Calculated results with some random noise added

We ran approximate hybrid DFT (HSE06) on Ge on Si's site next to interstitial Cr in diamond cubic Si (space group Fd-3m) and found that its binding energy (positive if they attract) (Ge_Si(0) + Cr_i(+1) → Ge_Si–Cr_i(+1)) is -0.17 eV.
When the fluorine-silicon pair (FO–SiHf) in monoclinic ordered Hf0.5Zr0.5O2 (space group Pc) (modeled as an ordered alloy) is calculated with approximate hybrid DFT (HSE06) (remark: some electrons of F_O–Si_Hf(-2) may be the host's own), the transition level above valence band (-1/-2) is 4.68 eV.
When the carbon-potassium pair (C_O–K_i) in α-quartz O2Si (space group P3_221) is calculated with approximate hybrid DFT (HSE06) (remark: C_O–K_i(+2) may not be converged), the binding energy (positive if they attract) (C_O(+1) + K_i(+1) → C_O–K_i(+2)) is 0.72 eV.
When the lanthanum-hydrogen pair (La_Hf–H_i) in ferroelectric orthorhombic HfO2 is calculated with approximate hybrid DFT (HSE06), the binding energy (positive if they attract) (La_Hf(0) + H_i(+1) → La_Hf–H_i(+1)) is -0.12 eV.
We ran approximate hybrid DFT (HSE06) on an oxygen monovacancy (VO) in α-quartz GeO2 (space group P3_121) (remark: at or just beyond a band edge in HSE06) and found that its transition level above valence band (0/-1) is 5.96 eV.
We ran approximate hybrid DFT (HSE06) on Y on Zr's site next to interstitial F in monoclinic ZrO2 (space group P21/c) (remark: Y_Zr–F_i(0) can rearrange into a lower defect; the host may rearrange around Y_Zr–F_i(0); Y_Zr–F_i can rearrange into a lower defect; the host may rearrange around F_i(0); F_i can rearrange into a lower defect) and found that its binding energy (positive if they attract) (between neutral defects) is 1.73 eV.
When the calcium-hydrogen pair (Ca_Y–H_i) in C-type O3Y2 is calculated with approximate hybrid DFT (HSE06), the transition level above valence band (0/-2) is 4.11 eV.
We ran approximate hybrid DFT (HSE06) on F migration by the interstitial mechanism in BN (space group F-43m) (zinc-blende, charge -1) (remark: r2SCAN's barrier changed by -0.42 eV from the smaller supercell to the larger, so it may not be converged in the cell's size) and found that its migration barrier (in all three dimensions) is 1.22 eV.
We ran approximate hybrid DFT (HSE06) on the germanium-hafnium pair (GeAl–HfAl) in wurtzite AlN (space group P6_3mc) and found that its transition level above valence band (+2/0) is 3.83 eV.
When Sn on Zn's site next to a vacancy of Zn in wurtzite ZnO (space group P63mc) is calculated with approximate hybrid DFT (HSE06), the binding energy (positive if they attract) (Fermi level at mid-gap) is 2.5 eV.
When B on Si's site next to P on Ge's site in zinc-blende SiGe (space group F-43m) (an ordered alloy) is calculated with approximate hybrid DFT (HSE06) (remark: B_Si–P_Ge(0) can rearrange into a lower defect; B_Si(-1) can rearrange into a lower defect), the binding energy (positive if they attract) (between neutral defects) is 1.35 eV.
When the aluminum-carbon pair (AlGa–CN) in wurtzite GaN (space group P6_3mc) is calculated with approximate hybrid DFT (HSE06), the transition level above valence band (0/-1) is 0.67 eV.
We ran approximate hybrid DFT (HSE06) on platinum hopping between interstitial positions in monoclinic Ga2O3 (space group C2/m) (β-phase, doubly positive) and found that its migration barrier (along [0 1 0]) is 1.28 eV.
When beryllium hopping between interstitial positions in cubic AlAs (space group F-43m) (zinc-blende, doubly positive) is calculated with approximate DFT (r2SCAN), the migration barrier (in all three dimensions) is 0.9 eV.